HfSeS (space group P-3m1) by ML-r²SCAN+rVV10 => predicted band gap Eg 0.88 eV